Estimates from a network trained on simulations for possibly hypothetical materials (not simulated directly):

When RbCsSiSe<sub>3</sub> (space group C2/m, no. 12) is calculated with ML-HSE, the estimated band gap with SOC is 3.0 eV.